Properties predicted by machine learning for materials that may not exist (not first-principles results):

When ErTeI [Pmmn, No. 59] is calculated with ML-r2SCAN and r2SCAN+rVV10, the clamped-ion dielectric permittivity ε(∞) is 5.84. We ran ML-HSE06 on Ga3ScO6 (gallium scandium oxide) [Pbcn, No. 60] and found that its clamped-ion dielectric permittivity ε(∞) is 3.85.